Q: What does ML-r2SCAN give for LaIn4Mg5 [P4/mmm]?
A: The Debye temperature is 245 K.

Q: What does ML-r2SCAN give for Ag7S2F2 [C2/m]?
A: The shear-wave speed c_s is 1.28 km/s.